Rough figures, taken from calculations and perturbed at random.

With exchange and correlation described by approximate HSE06, the binding energy Eb (positive means attraction) for neutral defects for a nearest-neighbor C_As–Sn_In pair in CuAu-I ordered InGaAs2 (ordered alloy structure) is about 1.3 eV.
Approximate HSE06 predicts the binding energy Eb (positive means attraction) for neutral defects for a nearest-neighbor Fe_Ga–Be_i pair in gallium nitride (GaN) to be about 2.40 eV.
The value we adopt for the approximate HSE06 binding energy Eb (positive means attraction) for neutral defects of a nearest-neighbor La_Zr–Si_Hf pair in HZO (HfZrO4) (No. 7, ordered alloy structure) is about 0.9 eV.
Note on F on O's site next to a vacancy of Ga in beta-Ga2O3 (C2/m) (remark: v_Ga can rearrange into a lower defect): binding energy Eb (positive means attraction) for neutral defects with approximate HSE06 is about 3.74 eV.
For a nearest-neighbor Mg_Ga–O_N pair in gallium nitride (GaN), the approximate HSE06 binding energy Eb (positive means attraction) for neutral defects is 3.9 eV.
Here the binding energy Eb (positive means attraction) for neutral defects for F on O's site next to N on O's site in rutile GeO2 (P42/mnm) is given by approximate HSE06 as 2.4 eV.
For a nearest-neighbor Cd_In–Se_P pair in indium phosphide (InP), the binding energy Eb (positive means attraction) for neutral defects at the approximate HSE06 level of theory is 1.6 eV.
What does approximate HSE06 give for the binding energy Eb (positive means attraction) for neutral defects of Mg on Hf's site next to Y on Zr's site in HfZrO4 (Pc, an ordered alloy) (remark: the host may rearrange around Mg_Hf–Y_Zr(0); the host may rearrange around Mg_Hf(0))? about 1.3 eV.
System: a nearest-neighbor Sb_Si–O_i pair in zinc-blende SiGe (ordered alloy structure); functional: approximate HSE06; binding energy Eb (positive means attraction) for neutral defects: about 0.32 eV.
Note that the approximate HSE06 binding energy Eb (positive means attraction) for neutral defects for a nearest-neighbor F_O–Sr_La pair in hexagonal lanthanum oxide (No. 164) (remark: a level of F_O(0) may be missing) is 4.41 eV.
The table lists the approximate HSE06 binding energy Eb (positive means attraction) for neutral defects for a nearest-neighbor Si_Ga–Ti_Ga pair in beta-gallium oxide as about -0.22 eV.
The approximate HSE06 result for the binding energy Eb (positive means attraction) for neutral defects of a nearest-neighbor La_Al–V_Al pair in alpha-alumina (No. 167) (remark: La_Al–v_Al(0) can rearrange into a lower defect; the host may rearrange around La_Al–v_Al(0); La_Al–v_Al can rearrange into a lower defect; v_Al can rearrange into a lower defect) is about 2.66 eV.
According to approximate HSE06, the binding energy Eb (positive means attraction) for neutral defects for a nearest-neighbor B_C–O_C pair in 3C-silicon carbide equals about 2.6 eV.
The approximate HSE06 prediction for the binding energy Eb (positive means attraction) for neutral defects of a nearest-neighbor Cu_Ga–In_Ga pair in gallium arsenide (GaAs) is about -0.1 eV.
